{"compound": "(101)-oriented BaCdO6Ti2 surface", "space_group": "P4mm, No. 99", "method": "ML-DFT-r2SCAN", "E_surf [J m-2]": 1.08}
{"compound": "amorphous ZrO2-SiO2-Ta2O5-Y2O3 (molar ratio 46.4:34.5:15.5:3.6)", "method": "ML-r2SCAN+rVV10", "remark": "a learned potential made the glass", "ΔE_f [eV per atom]": -3.27}
{"compound": "(001)-oriented Cd2Dy2Ru surface", "space_group": "I4/mmm, No. 139", "method": "ML-DFT-r2SCAN", "work function φ [eV]": 3.52}
{"compound": "MgTe4Ti3", "space_group": "I-42m, No. 121", "system": "neutral tellurium vacancy, at the Te-rich extreme", "method": "ML-r2SCAN+rVV10", "defect formation enthalpy ΔH_f [eV]": 3.97}
{"compound": "(010)-oriented SSe5Y6 surface", "space_group": "C2/m, No. 12", "method": "ML-DFT-r2SCAN", "work function φ [eV]": 2.69}
{"compound": "Au3BiCu3Pd2", "space_group": "P-4m2, No. 115", "method": "ML-DFT-r2SCAN", "modulus of rigidity [GPa]": 26.4}
{"compound": "Ho3LaS6", "space_group": "P2_1/m, No. 11", "system": "holmium vacancy, at the allowed chemical potentials that minimize its formation energy", "method": "ML-r2SCAN+rVV10 with HSE06 band edges", "remark": "further charges may be stable", "energy of defect formation with the Fermi level at the gap centre [eV]": 2.13}
{"compound": "GaHf4S8", "space_group": "R-3m, No. 166", "method": "ML-r2SCAN+rVV10", "enthalpy of formation [eV per atom]": -1.61}
{"compound": "AgBa2Ge4InO12", "space_group": "Amm2, No. 38", "method": "ML-r2SCANh", "remark": "without LO-TO splitting", "highest Γ-point phonon frequency [cm⁻¹]": 896}
{"compound": "Sr(111) on MgWO4(010) (wolframite structure)", "method": "ML-r2SCAN+rVV10 with HSE06 band edges", "barrier height Φ_Bn [eV]": 0.40}
{"compound": "amorphous Sb68Zn26Hf6 oxide", "method": "ML-r2SCAN+rVV10", "remark": "a learned potential made the glass", "ΔE_f [eV per atom]": -1.67}
{"compound": "amorphous Al2O3–Au3Cr interface, with 2 O/nm² at the interface", "method": "ML-DFT-r2SCAN", "remark": "a learned potential made the glass", "unrelaxed work of adhesion [J m-2]": 1.74}
{"compound": "amorphous HfO2–crystalline Mo3Pb interface", "method": "ML-DFT-r2SCAN", "remark": "a learned potential made the glass; this method failed a lab check", "EWF [eV]": 4.06}
{"compound": "monolayer α-In2Se3 (octahedral In down) on CoSi2(111)", "method": "ML-r2SCAN+rVV10", "rigid work of separation [J m-2]": 1.21}
{"compound": "amorphous Si69Be31 oxynitride with 28% N", "method": "ML-DFT-r2SCAN", "remark": "a learned potential made the glass", "formation energy E_f [eV per atom]": -2.34}
{"compound": "a-SiO2/a-HfO2 (oxide layer: 75% Be + 25% Sn)", "method": "ML-DFT-r2SCAN", "remark": "a learned potential made the glass; this method failed a lab check; the HfO2 is largely crystalline", "change in threshold voltage [V]": 0.064}
{"compound": "(103)-oriented As2CeOs2 surface", "space_group": "P4/nmm, No. 129", "method": "ML-RPBE", "ΔE_N (RPBE) [eV]": -0.63}
{"compound": "antifluorite Be2C(111) on tetragonal Zr2Ni(211)", "method": "ML-r2SCAN+rVV10", "remark": "this method failed a lab check", "separation work [J m-2]": 2.43}
{"compound": "Cu2PdZn", "space_group": "Cmcm, No. 63", "method": "ML-DFT-r2SCAN", "intraband plasma frequency [eV]": 6.80}
{"compound": "Ga3InP4", "space_group": "P-43m, No. 215", "system": "palladium on the gallium site", "method": "an ML model of the study of a defect (r2SCAN, against HSE06's band edges)", "remark": "further charges may be stable", "defect formation energy for a midgap Fermi level, minimized over the allowed atomic chemical potentials [eV]": 1.90}
{"compound": "MoO2(010)–Rh(111) interface", "method": "ML-r2SCAN+rVV10", "remark": "this method failed a lab check", "ideal work of separation (W_sep) [J m-2]": 1.78}
{"compound": "Sr2Sm3AlGa2SnO13", "space_group": "Pc", "method": "ML-DFT-r2SCAN", "compression modulus [GPa]": 162}
{"compound": "BaPbSe2", "space_group": "P2/c, No. 13", "system": "selenium interstitial migration, path: the easiest", "method": "ML-r2SCAN+rVV10 on a learned potential's paths", "barrier height for migration [eV]": 0.43}
{"compound": "LuTa3O9", "space_group": "P21/m", "system": "interstitial Mg", "method": "an ML model of the study of a defect (r2SCAN, against HSE06's band edges, with one trapped carrier's self-interaction removed)", "remark": "further charges may be stable", "defect formation energy for a midgap Fermi level, minimized over the allowed atomic chemical potentials [eV]": -2.49}